Machine-learning estimates, not calculations

At the surrogate r2SCAN+rVV10 level, ScSe(100) covered by ZrSi(010) shows a work of separation of 1.81 J/m².